Ca1 F1 Ni1 O4 P1 (P2₁, #4) by ML-r²SCAN shifted to the HSE06 gap => long-wavelength limit of the optical refractive index n∞ 1.66